Estimates, from a fitted model

# ML-estimated band gap [eV]; ML-estimated Young modulus [GPa]; ML-estimated thermal conductivity [W/m·K]; ML-estimated melting point [kelvin]
Si0.65Hf0.35O2 | 7.30 179 7.8 2062
In$_2$B$_3$N$_5$ | 3.00 281 14.6 1627
Cd$_3$As$_{0.95}$P$_{1.05}$ | 0.23 62 1.81 1052
Rb3HgBr5 | 3.47 14.3 0.486 708
NaCdP | 1.07 63 2.43 1144
LiCd$_{0.96}$Zn$_{0.04}$P | 1.35 96 4.23 1216
Ti$_2$Ru$_2$O$_7$ | 0.47 248 5.8 1789
Sr2SSe | 3.95 79 6.1 2289
RbGaHgSe$_3$ | 2.18 32.2 0.53 958
BaSrTeF | 2.54 51 3.41 1523
Sr2B4.8Sb0.2H3O11 | 4.86 79 2.05 1095
SrPtTeO6 | 2.55 122 5.00 1628
Mg$_{0.94}$Zn$_{0.06}$Se | 4.22 90 2.71 1653
LiK$_2$InCl$_6$ | 4.89 27.8 0.91 808
MnLi$_2$SnTe$_4$ | 0.98 27.5 1.92 899
Na$_2$Ga$_2$AgAs$_3$ | 1.03 54 1.61 996
LiCo3S0.08O4.92 (space group Pna21) | 1.48 133 6.4 1453
Sr$_4$FeW$_{0.75}$Mo$_{0.25}$O$_8$ | 1.53 137 1.46 1753
Rb$_{0.99}$K$_{0.01}$CaBi (space group P4/nmm, No. 129) | 0.63 26.9 1.38 1215
KFe$_2$BO$_5$ | 2.10 116 4.85 1403
Li$_2$GeB$_4$O$_9$ | 6.13 127 4.02 1179
KTa$_3$(SeO$_6$)$_2$ | 3.98 94 2.12 1360
Sb$_2$SnPbO$_7$ | 2.95 139 2.44 1441
K$_3$In$_5$P$_6$O$_{24}$ (space group C2/c, No. 15) | 4.43 86 2.69 1543
(NH$_4$)$_2$PbCl$_6$ | 3.85 17.3 0.75 480
Cs$_2$Mg$_3$S$_4$ | 4.36 40.6 1.24 1480
RbSbS$_2$O$_8$ | 4.62 35.5 1.49 779
In0.97Ga1.03HgSe4 | 1.73 48.0 1.05 1132
Nb$_{12}$AlGa$_2$S$_{24}$ | 0.21 113 2.19 1678
SmSbO$_4$ | 4.13 170 5.2 2006
Ba$_2$TeAg$_2$Se$_5$ | 1.23 43.8 0.427 1111
OsSbS$_{0.94}$Se$_{0.06}$ | 1.02 237 8.2 1658